Approximate values from a learned model (not simulated directly):

Calculations on amorphous Sb30Ge7Se50Te13 with ML-r2SCAN+D3 (remark: a learned potential made the glass) yield a formation energy per atom (ΔE_f) of -0.1 eV atom⁻¹. With ML-DFT (r2SCAN), we obtain for melt-quenched amorphous Si₀.₇₉Ta₀.₁₅Hf₀.₀₆O₁.₈₀₇N₀.₁₇₉ (remark: a learned potential made the glass) a formation energy per atom (ΔE_f) of -2.7 eV atom⁻¹. Calculations on melt-quenched amorphous Ga₃₅Si₅₀S₁₅ (at.%) with ML-r2SCAN+D3 (remark: a learned potential made the glass) yield a formation energy per atom (ΔE_f) of -0.4 eV atom⁻¹. With ML-r2SCAN+D3, we obtain for melt-quenched amorphous Ga₂₁As₁₉Te₃₇Se₂₃ (at.%) (remark: a learned potential made the glass) a formation energy per atom (ΔE_f) of -0.2 eV atom⁻¹. With ML-r2SCAN+D3, we obtain for melt-quenched amorphous Mg₁₃Ge₂₇Te₅₀Se₁₀ (at.%) (remark: a learned potential made the glass) a formation energy per atom (ΔE_f) of -0.2 eV atom⁻¹. Calculations on amorphous S40Y31Sr29 oxide with ML-DFT (r2SCAN) (remark: a learned potential made the glass) yield a formation energy per atom (ΔE_f) of -3.0 eV atom⁻¹. With ML-r2SCAN+D3, we obtain for melt-quenched amorphous Ge₁₃Sb₁₂Te₆₆Se₉ (at.%) (remark: a learned potential made the glass) a formation energy per atom (ΔE_f) of 0.0 eV atom⁻¹. Calculations on melt-quenched amorphous Mg₀.₆₁Si₀.₃₂Ti₀.₀₇O₀.₉₉₄N₀.₂₆₄ with ML-DFT (r2SCAN) (remark: a learned potential made the glass) yield a formation energy per atom (ΔE_f) of -2.5 eV atom⁻¹.